Neural-network predictions for real and hypothetical materials.

At the ML-r²SCAN level, In8SnN2 (Immm) shows an atomization energy per atom with SOC of 2.7 eV/atom.
According to ML-r²SCAN, CsLaPo2 (R-3m) has a double refraction of 0.36.
At the ML-r2SCAN+rVV10 shifted to the HSE06 gap level, orthorhombic Mg2CdS3 (Fdd2, #43) shows a refractive index at 589 nm of 2.2.
At the ML-r2SCAN+rVV10 level, BaHfN2 (001) [P4/nmm] on top of CaZn2As2 (10-11) [P-3m1] shows an interface dipole barrier of -2.4 eV.
At the ML-r2SCAN+U shifted to the HSE06 gap level, orthorhombic HfV3O8 (Fdd2, #43) shows a long-wavelength refractive-index anisotropy of 0.13.
According to ML-r2SCAN+rVV10 shifted to the HSE06 gap, SrVSiSe4 (P1) has a double refraction for 589 nm light of 0.3.
At the ML-r2SCAN+rVV10 and r2SCAN level, trigonal LiSiS3 (P-31m, #162) shows a hole-polaron binding energy Eb of 79 meV.
According to ML-r²SCAN, tetragonal Cu4O2SeS (I-42m, #121) has an imaginary part of the interband dielectric function at 2 eV of 3.0.
At the ML-r²SCAN level, cubic K3ScO3 (I-43m, #217) shows a ZPVE of 45 meV atom⁻¹.
According to ML-r²SCAN, orthorhombic Er3OMgS7 (Pccm, #49) has a vibrational Helmholtz free energy at 50 K of 41 meV atom⁻¹.
At the ML-r2SCAN+rVV10 level, Rb2LiAlBi2 (Ibam) shows an elastic modulus c13 of 8 GPa.
According to ML-r²SCAN, tetragonal Ti2RhGe2 (P4/mbm, #127) has a tensile modulus of 237 GPa.
At the ML-r²SCAN level, Mg4Nb2O9 (P-3c1) shows a r2SCAN band gap without spin-orbit coupling of 4.2 eV.
According to ML-r²SCAN, hexagonal Hf12Fe2SiAs3 (P-6m2, #187) has a logarithmic derivative of the magnetic moment with respect to volume of 4.0.
According to ML-r²SCAN, Hf5C4As (R-3m) has a Debye temp. of 483 K.
At the ML-r²SCAN level, Na3GaO2(O2) (P-1) (at 300 K) shows a thermal diffusivity of the lattice of 1.2 mm²/s.
According to ML-r2SCAN+rVV10, NbSi2 (0001) covered by CuAu (101) has a separation between the metal and substrate slabs of 2.1 Å.
According to ML-r²SCAN, cubic MnPd3Cu4 (Im-3m, #229) has an energy of the lowest non-ferromagnetic order relative to the ferromagnetic state of 5 meV per magnetic atom.
According to ML-r²SCAN, orthorhombic C12MgPt3 (Pmmm, #47) has a D(EF) of 0.14 per eV per atom.
At the ML-r²SCAN level, LaPdGe2 (Immm) shows an imaginary part of the interband dielectric function at 1 eV of 27.
At the ML-r2SCAN+rVV10 level, SrTl (110) [Pm-3m] on top of Mo3Ga (110) [Pm-3n] shows a CPD of -0.8 eV.
According to ML-r2SCAN, against HSE06's band edges, a nickel dopant on a copper site in trigonal KCuRuSnS4 (P3_1, #144) has an ionisation energy of the defect's deepest level with respect to the closer band edge of 0.7 eV.
According to ML-r²SCAN, Mn2Al5Zn7GaAu3 (P-4m2) has a reflectance at 450 nm of 61 %.
At the ML-r²SCAN level, Ta4Nb3Ru (P4/mmm) shows a cohesive energy of 7.4 eV/atom.